Approximate values from a learned model for known or invented materials.

With ML-r2SCAN, we obtain for Cs$_2$CoO$_3$ (space group Cmcm) (300 K) a lattice thermal conductivity κ$_{pure}$ of isotopically pure material of 1.4 W/m-K.
With an ML model of a dielectric-dependent hybrid+SOC, we obtain for a β-Al$_{1.25}$In$_{0.25}$Ga$_{0.5}$O$_3$/β-Al$_x$In$_{1-x}$GaO$_3$ (x = 0.75) heterostructure, coherently strained to (010)-oriented β-Al$_{0.5}$Ga$_{1.5}$O$_3$ (remark: this method failed a lab check) a barrier height for electrons going from the first layer to the second layer of -0.2 eV.
Calculations on NbPt7 (space group C2/m) with ML-r2SCAN yield a bulk modulus B$_0$ of 268 GPa.
With ML-r2SCAN, we obtain for Zr$_3$B$_2$N$_2$ (space group P6$_3$/mmc) a bulk modulus B$_0$ of 255 GPa.
Calculations on AgBiSF$_2$ (space group Cmcm) with ML-r2SCAN (remark: without LO-TO splitting) yield a highest-frequency Γ mode without LO–TO splitting of 385 1/cm.
Calculations on Nb$_3$RhC (space group Cmcm) with ML-r2SCAN, quasi-harmonic to first order yield a mean linear thermal expansion coefficient at room temperature from r2SCAN of 6 ×10⁻⁶ K⁻¹.
With ML-r2SCAN+rVV10, we obtain for a neutral S vacancy in ZrSeS (space group P$\bar{6}$m2) (S-rich regime) a defect formation energy of 3.6 eV.
Calculations on Ce$_5$Ge$_{18}$Pb$_{12}$Se$_{24}$S$_{16}$ (space group P3) with ML-r2SCAN+rVV10 yield a m$_e$* of 12 mₑ.
Calculations on a KNbO$_3$/La$_x$Bi$_{1-x}$AlO$_3$ (x = 0.5) heterostructure, coherently strained to (001)-oriented KTaO$_3$ with an ML model of a dielectric-dependent hybrid+SOC (remark: this method failed a lab check) yield a barrier height for holes going from the first layer to the second layer of -0.1 eV.
Calculations on La$_2$InAl$_2$ (space group P4/mbm) with ML-r2SCAN yield an enthalpy of formation of -0.5 eV atom⁻¹.
With ML-r2SCAN, we obtain for ThGeO$_2$ (space group R3m) an estimated energy gap of 0.0 eV.
Calculations on the a-HfO$_2$/crystalline HfIrC$_2$ interface with ML-r2SCAN (remark: a learned potential made the glass; this method failed a lab check) yield an EWF of 4.3 eV.
With ML-r2SCAN with HSE06 band edges, we obtain for In vacancy in InAs (space group F-43m) (in the growth that favours it most) (remark: further charges may be stable) a formation energy for E$_F$ in the middle of the band gap of 2.3 eV.
With ML-r2SCAN, we obtain for PdP$_2$O$_7$ (space group P2$_1$/c) (300 K) a lattice thermal conductivity κ$_{pure}$ of isotopically pure material of 7 W/m-K.
With ML-r2SCAN, we obtain for SrAl2Sb2O7 (space group R-3) a static dielectric constant of 8.
With ML-r2SCAN, we obtain for HgPbP$_{14}$ (space group Pnma) an enthalpy of formation of 0.0 eV atom⁻¹.
Calculations on Zn$_4$Cd$_{12}$Te$_5$SeS$_{10}$(0001) surface (space group R3) (from the bulk band edges) with ML-HSE06 yield a valence band maximum below the vacuum level of 6.1 eV.
With an ML model of a dielectric-dependent hybrid+SOC, we obtain for a β-Al$_{1.25}$In$_{0.25}$Ga$_{0.5}$O$_3$/β-(Al$_x$Ga$_{1-x}$)$_2$O$_3$ (x = 0.125) heterostructure, coherently strained to (010)-oriented β-Ga$_2$O$_3$ (remark: this method failed a lab check) a barrier height for holes going from the first layer to the second layer of -0.2 eV.
With ML-r2SCAN, we obtain for Tl$_2$WO$_6$ (space group P4$_2$/mnm) (300 K) a lattice thermal conductivity κ$_{pure}$ of isotopically pure material of 5 W/m-K.
Calculations on CuZn$_2$GaTe$_4$ (space group I$\bar{4}$2m) (300 K) with ML-r2SCAN+rVV10 yield a lattice thermal conductivity κ$_{pure}$ of isotopically pure material of 13 W/m-K.
With ML-r2SCAN, we obtain for HfTa2B2 (space group Immm) a bulk modulus B$_0$ of 231 GPa.
Calculations on V$_6$SnSb(1 0 0) surface (space group Pm$\bar{3}$) with an ML model of the study of adsorption in HSE06 (starting from r2SCAN's structures) yield an adsorption energy E$_{ads}$ of H$_2$O calculated with the HSE06 hybrid functional of -1.0 eV.
Calculations on Mg incorporated on the La sublattice in trigonal LaF$_3$ with ML-HSE06 (remark: further charges may be stable) yield a trap level E$_t$ − E$_v$ (−/0) of 1.4 eV.
With ML-r2SCAN, we obtain for RbCr$_3$S$_3$ (space group P6$_3$/m) a m$_e$* of 1.3 mₑ.
With ML-r2SCAN, we obtain for the a-HfO$_2$/Ni$_3$Mo interface (remark: a learned potential made the glass; this method failed a lab check) an EWF of 4.3 eV.
Calculations on Ca$_8$PtGe$_{15}$O$_{40}$ (space group Cmmm) with ML-DD-RSH-CAM with spin-orbit coupling yield an estimated energy gap of 4.9 eV.
Calculations on amorphous hafnium phosphorus silicon oxynitride (P/(Hf+P+Si) = 0.22, Si/(Hf+P+Si) = 0.07, N/(N+O) = 0.5) with ML-r2SCAN (remark: a learned potential made the glass) yield a static dielectric constant ε$_0$ of 19.
Calculations on amorphous B85Sr15 oxynitride with 50% N with ML-r2SCAN+rVV10 (remark: a learned potential made the glass) yield a Young's modulus of 74 GPa.
Calculations on a neutral Sb vacancy in ZrTi$_2$Sb (space group Cmmm) (Sb-rich regime) with ML-r2SCAN yield a defect formation energy of 4.4 eV.
Calculations on Sn vacancy diffusion in BaPd$_2$Sn (space group Pmmn) (path: the easiest) with ML-r2SCAN+rVV10 on a learned potential's paths yield an E$_m$ of 1.5 eV.
With ML-r2SCAN+U and HSE06, we obtain for Sn$_2$MoO$_6$ (space group P$\bar{1}$) a static dielectric constant of 19.
With ML-r2SCAN, we obtain for the (201) surface of Hf2Ga2N (space group Pmmn) an E$_{surf}$ of 1.4 J/m^2.